Estimates for ideal, clean interfaces

Crystal  Functional  Remark  Work per unit area to separate the interface into two free surfaces [J m⁻²]
Ti6O(0001) (P-31c) on TiW(111) (Fd-3m) [bcc (111)]  ML-estimated r2SCAN+rVV10  -  4.69
Cr3C2(001) (Pnma) on Cu3VSe4(100) (P-43m)  ML-estimated r2SCAN+rVV10  this method failed a lab check: work of separation  1.83
HfB12(100) (Fm-3m) on Rb2PtC2(10-10) (P-3m1)  ML-estimated r2SCAN+rVV10  this method failed a lab check: work of separation  0.72
Fm-3m NdSb(100) on P4/nmm LaOBr(001)  ML-estimated r2SCAN+rVV10  this method failed a lab check: work of separation  0.25